Estimated by a model fitted to DFT

[estimated HSE] baddeleyite-type hafnium(IV) oxide, Sr atom occupying a Hf lattice site next to Be in an interstitial position: binding energy Eb (energy released on pairing) for n-type limit, EF = Ec = 0.01 eV
[ML-predicted HSE] 4H-SiC (P63mc), Mg on Si's site next to interstitial Cr: binding energy Eb (energy released on pairing) for neutral pair from neutral constituents = 4.46 eV